A fitted model's guesses for known or invented materials.

ML-r²SCAN run on CaHfSi3O9 (P-6c2) (remark: without LO-TO splitting) finished: highest optical phonon frequency at Γ = 1141 cm⁻¹
ML-r²SCAN run on Ag2HgSiS4 (Pmn21) (remark: without LO-TO splitting) finished: highest optical phonon frequency at Γ = 515 cm⁻¹
ML-HSEsol run on Ag4ZnP12 (P3m1) (remark: without LO-TO splitting) finished: highest optical phonon frequency at Γ = 500 cm⁻¹
ML-B3LYP run on Ti2HfO6 (P-31m) (remark: without LO-TO splitting) finished: highest optical phonon frequency at Γ = 758 cm⁻¹
ML-HSEsol run on HgGa2P3H3Te (Cmc21) (remark: without LO-TO splitting) finished: highest optical phonon frequency at Γ = 2528 cm⁻¹
ML-r2SCAN+U run on VP2W3O15 (P1) (remark: without LO-TO splitting) finished: highest optical phonon frequency at Γ = 1136 cm⁻¹
ML-r2SCAN+U run on V5CrGaIrO15 (C2) (remark: without LO-TO splitting) finished: highest optical phonon frequency at Γ = 853 cm⁻¹
ML-r²SCAN run on Eu2B5O9Cl (Pnn2) (remark: without LO-TO splitting) finished: highest optical phonon frequency at Γ = 1502 cm⁻¹
ML-r2SCAN+rVV10 run on Ba2BiInS5 (Cmc21) (remark: without LO-TO splitting) finished: highest optical phonon frequency at Γ = 343 cm⁻¹
ML-r²SCAN run on Y2MgPtO6 (P21/c) (remark: without LO-TO splitting) finished: highest optical phonon frequency at Γ = 660 cm⁻¹
ML-r2SCAN+rVV10 run on Ga2ZnF6 (Fmmm) (remark: without LO-TO splitting) finished: highest optical phonon frequency at Γ = 567 cm⁻¹
ML-PBEsol+U run on Cd2NiMoO6 (I4/m) (remark: without LO-TO splitting) finished: highest optical phonon frequency at Γ = 786 cm⁻¹
ML-r²SCAN run on CoSbS3 (R-3) (remark: without LO-TO splitting) finished: highest optical phonon frequency at Γ = 357 cm⁻¹
ML-r²SCAN run on BaGa2 (P-6) (remark: without LO-TO splitting) finished: highest optical phonon frequency at Γ = 186 cm⁻¹
ML-r²SCAN run on natrotantite (Na2Ta4O11) (remark: without LO-TO splitting) finished: highest optical phonon frequency at Γ = 931 cm⁻¹
ML-r²SCAN run on Ga16BiAs15 (I-43m) (remark: without LO-TO splitting) finished: highest optical phonon frequency at Γ = 261 cm⁻¹